β-Al₀.₇₅In₀.₂₅GaO₃/β-(Al₀.₇₅In₀.₂₅)₂O₃ interface on a (010) β-Al₁.₅In₀.₂₅Ga₀.₂₅O₃ substrate by an ML model of a dielectric-dependent hybrid + spin-orbit coupling (remark: this method failed a lab check) => CBM of the second layer relative to the first layer 0.28 eV
orthorhombic Os₂₄PtScSi₆ [Amm2, #38] by ML-r2SCAN => Drude plasma frequency 3.06 eV
cubic Fe (110) deposited on hexagonal PrBr₃ (101̄1) by ML-r2SCAN+rVV10 with HSE06 band edges (remark: this method failed a lab check; 4f levels left out) => n-SBH 1.21 eV
KNbO₃/AgTa₀.₂₅Nb₀.₇₅O₃ interface on a (001) PbHfO₃ substrate by an ML model of a dielectric-dependent hybrid + spin-orbit coupling (remark: this method failed a lab check) => CBM of the second layer relative to the first layer 0.06 eV